Rough figures, taken from calculations and perturbed at random

We ran approximate HSE06 on the B_Ga-In_Ga pair in wurtzite GaN (space group P63mc) and found that its binding energy for B_Ga(0) + In_Ga(0) → B_Ga–In_Ga(0) is 0.5 eV.
We ran approximate HSE06 on Mg replacing a Zr atom next to N in place of one O atom in monoclinic ZrO2 (remark: the host may rearrange around N_O(+3)) and found that its fixed-charge binding energy for Mg_Zr(0) + N_O(+3) → Mg_Zr–N_O(+3) is 3.64 eV.
We ran approximate HSE06 on a complex of an yttrium atom occupying a calcium site and the fluorine vacancy in CaF2 (space group Fm-3m) and found that its association energy for Y_Ca(0) + v_F(-1) → Y_Ca–v_F(-1) is 0.65 eV.
We ran approximate HSE06 on the F_O substitutional defect as a nearest neighbour of the W-on-Hf substitution in Hf0.5Zr0.5O2 in hafnia's polar orthorhombic form, with Hf and Zr in alternate (001) planes and found that its association energy for F_O(+1) + W_Hf(-1) → F_O–W_Hf(0) is 0.19 eV.
When the nearest-neighbour pair of S at a site normally held by O and one Mg atom in place of a host Hf atom in monoclinic HfO2 is calculated with approximate HSE06 (remark: Mg_Hf–S_O(+4) may not be converged), the binding energy (positive if they attract) (Mg_Hf(0) + S_O(+4) → Mg_Hf–S_O(+4)) is 4.1 eV.
We ran approximate HSE06 on the nearest-neighbour configuration of the Sc-on-Ti substitution and a vacancy left by a missing Sr atom in tetragonal SrTiO3 (remark: sensitive to the host's soft mode; the perfect host can distort, which the reference lacks; the host may rearrange around Sc_Ti–v_Sr(0); the host may rearrange around v_Sr(0)) and found that its binding energy associated with Sc_Ti(-1) + v_Sr(0) + h⁺ → Sc_Ti–v_Sr(0) is 0.23 eV.
We ran approximate HSE06 on the nearest-neighbour pair of substitutional Te on the Si site and B occupying one Si site in diamond cubic Si (space group Fd-3m) and found that its fixed-charge binding energy for B_Si(-1) + Te_Si(+1) → B_Si–Te_Si(0) is 0.84 eV.
We ran approximate HSE06 on Ge on Al's site next to N on O's site in alpha-Al2O3 and found that its binding energy (positive if they attract) (Ge_Al(+1) + N_O(+1) → Ge_Al–N_O(+2)) is -0.15 eV.
We ran approximate HSE06 on a F atom at an interstitial site beside a B_Si substitution in zinc-blende SiGe (space group F-43m) (an ordered alloy) (remark: B_Si–F_i can rearrange into a lower defect; B_Si(-1) can rearrange into a lower defect; F_i can rearrange into a lower defect) and found that its binding energy (positive if they attract) (Fermi level at the conduction band's bottom) is -0.65 eV.
We ran approximate HSE06 on the Zn-on-Sn substitution adjacent to the Ga_Sn substitutional defect in rutile SnO2 (remark: the host may rearrange around Ga_Sn–Zn_Sn(-1)) and found that its pair binding energy for a Fermi level at mid-gap is 0.13 eV.
When a vacancy of C next to a vacancy of C in diamond is calculated with approximate HSE06, the binding energy (positive if they attract) (v_C(-1) + v_C(0) → v_C–v_C(-1)) is 3.52 eV.
When a nearest-neighbor pair of a missing Ga atom and N at a P site in zinc-blende GaP (space group F-43m) is calculated with approximate HSE06 (remark: N_P–v_Ga can rearrange into a lower defect; v_Ga can rearrange into a lower defect), the binding energy (positive if they attract) (Fermi level at the valence band's top) is 0.18 eV.
We ran approximate HSE06 on a complex of one H atom in an interstitial position and Si at a site normally held by Hf at nearest-neighbour separation in zircon-type HfSiO4 (remark: some electrons of Si_Hf–H_i(-3) may be the host's own) and found that its fixed-charge binding energy for Si_Hf(-2) + H_i(-1) → Si_Hf–H_i(-3) is -0.16 eV.
We ran approximate HSE06 on one F atom in place of a host C atom immediately neighbouring the Ga-on-Si substitution in 4H-SiC (space group P63mc) and found that its stabilization energy of the pair in F_C(+3) + Ga_Si(-1) → F_C–Ga_Si(+2) is 2.49 eV.
When one Cl atom in place of a host S atom and O on the S sublattice side by side in bulk 2H-WS2 is calculated with approximate HSE06, the complex binding energy, Cl_S(+1) + O_S(0) → Cl_S–O_S(+1) is 0 eV.
When the Ag-on-Zn substitution in the first coordination shell of one Li atom in place of a host Zn atom in wurtzite ZnO (space group P63mc) is calculated with approximate HSE06 (remark: Li_Zn probably holds its hole too weakly here), the fixed-charge binding energy (q = -1) is 0.12 eV.